# Learned estimates of DFT results for possibly hypothetical materials

With ML-GGA-PBEsol, we obtain for the YCuSr2(010) surface (Cmcm, #63) a work function of 2.63 eV.
With ML-r2SCAN meta-GGA, we obtain for the PdCuC(0001) surface (P3m1, #156) a work function of 4.79 eV.
With ML-r2SCAN meta-GGA, we obtain for the Ti6Re3B20Pt3(103) surface (I4/mmm, #139) a work function of 4.65 eV.
Calculations on the (114) surface of RbMg4 (I4/mmm) with ML-r2SCAN meta-GGA yield a work function of 2.91 eV.